tetragonal Sr2GeO4 (strontium orthogermanate) [I4/mmm] / ML-r²SCAN, quasi-harmonic to first order / mean linear thermal expansion coefficient at 300 K from r2SCAN: 10.5 ppm/K
AlxGa1−xSb (x = 0.625)/CdSe1−xTex (x = 0.8125) interface, strained to CdTe (001) / ML-HSE06 with spin–orbit coupling (remark: this method failed a lab check) / conduction band offset ΔEc (positive if lower in the first layer): -0.40 eV
Ca2MgTeP4Pt4 [C2], (20-1) surface / ML-DFT-r2SCAN / work function Φ: 4.31 eV
tetragonal Pd4Se(100) [P-421c] / an ML model of the study of adsorption in HSE06 (starting from r²SCAN's structures) / E_ads of H2O (HSE06): -0.42 eV